Estimates from a network trained on simulations for real and hypothetical materials (not simulated directly).

## K<sub>4</sub>Nb<sub>3</sub>O<sub>12</sub>Pa (space group Im-3m)
ML-DD-r2SCANH with spin-orbit coupling results
predicted electronic band gap: 4.19 eV

## Ca<sub>2</sub>S<sub>8</sub>Sr<sub>3</sub> (space group C2/m)
ML-DD-r2SCANH with spin-orbit coupling results
predicted electronic band gap: 3.37 eV